Surrogate-model predictions

Crystal  Symmetry  Case  Functional  Result
germanium  -  tellurium replacing a germanium atom beside substitutional carbon on the germanium sublattice  surrogate HSE06  stabilization energy of the pair in C_Ge(0) + Te_Ge(+2) + e⁻ → C_Ge–Te_Ge(+1) 0.17 eV
wurtzite ZnO  -  nearest-neighbor pair of a S_O substitution and carbon substituting for oxygen  ML-estimated HSE06  complex binding energy, C_O(+2) + S_O(0) → C_O–S_O(+2) 0.9 eV
zinc-blende AlAs  -  complex of a single C atom replacing Al and substitutional N on the As site at nearest-neighbour separation  surrogate HSE06  binding energy (positive if they attract) (C_Al(-1) + N_As(0) + 2 e⁻ → C_Al–N_As(-3)) 0.73 eV
monoclinic HfO2  -  Be on the Hf site paired with the Hf vacancy  surrogate HSE06  fixed-charge binding energy (q = -6) -0.92 eV
bulk 2H-WSe2  -  Nb on W's site next to interstitial Co  ML-HSE06  energy lowering upon pairing, Nb_W(-1) + Co_i(+1) → Nb_W–Co_i(0) 0.5 eV
c-Si  -  Mn at an interstitial site with the As_Si substitutional defect as its nearest neighbour  ML-predicted HSE06  binding energy (positive if they attract) (As_Si(+1) + Mn_i(+1) → As_Si–Mn_i(+2)) -0.3 eV
InGaZnO4  P2/m  Al on Ga's site next to Mg on Ga's site, an ordered alloy  ML-predicted HSE06  binding energy with pair and constituents neutral 0.06 eV
Hf0.5Zr0.5O2 in hafnia's polar orthorhombic form, with Hf and Zr in alternate (001) planes  -  La_Hf substitutional defect in the first coordination shell of an interstitial Mn atom  ML-estimated HSE06  neutral-state association energy 3.32 eV